crystal; space group; method; Δn(λ → ∞)
rhombohedral La2ZnPdO6; R-3; ML-r2SCAN shifted to the HSE06 gap; 0.05
orthorhombic Cs2MnTiTe4; Fddd; ML-r2SCAN+rVV10 shifted to the HSE06 gap; 0.22
triclinic C10H13NaO9; P-1; ML-r2SCAN+rVV10 shifted to the HSE06 gap; 0.13
trigonal La6Te3S14; P3; ML-r2SCAN shifted to the HSE06 gap; 0.16
tetragonal Li3Cd8VS12; P-4; ML-r2SCAN shifted to the HSE06 gap; 0.021
orthorhombic Sr4As2S; Cmcm; ML-r2SCAN shifted to the HSE06 gap; 0.09
rhombohedral BaSr2V2O8; R-3m; ML-r2SCAN shifted to the HSE06 gap + spin-orbit coupling; 0.022
orthorhombic RuCl2F2; Cmmm; ML-r2SCAN+rVV10 shifted to the HSE06 gap; 0.6
monoclinic Cu2PdF8; C2/m; ML-r2SCAN+U shifted to the HSE06 gap; 0.24
orthorhombic K8BaBr10F2; Pna2_1; ML-r2SCAN+rVV10 shifted to the HSE06 gap; 0.024
monoclinic RbBiGeSe4; P2_1; ML-r2SCAN+rVV10 shifted to the HSE06 gap; 0.23
orthorhombic Ca3ScAs3; Cmce; ML-r2SCAN+rVV10 shifted to the HSE06 gap; 0.13